Estimates from a network trained on simulations for real and hypothetical materials (not simulated directly):

[ML-DFT-PBEsol] (110) ZnSr2GeSi2 surface [Fmmm]: work function = 3.5 eV
[ML-DFT (r2SCAN)] (301) AgPd8 surface [I4/mmm]: work function = 5.1 eV
[ML-DFT (r2SCAN)] (111) NiNa2Ba6 surface [Fm-3m]: work function = 2.4 eV
[ML-DFT (LDA)] (321) AlCaBa2Ge2 surface [Ibam]: work function = 2.6 eV
[ML-DFT (r2SCAN)] (001) Zn3Mg2 surface [Cmce]: work function = 4.0 eV
[ML-DFT (r2SCAN)] Fe8Mn2Ge [C2/m], (51-1) surface: work function = 4.6 eV
[ML-DFT (r2SCAN)] (0001) RuV3Zr2 surface [R-3m]: work function = 3.0 eV
[ML-DFT (r2SCAN)] NiPt3 [Pm-3m], (210) surface: work function = 5.1 eV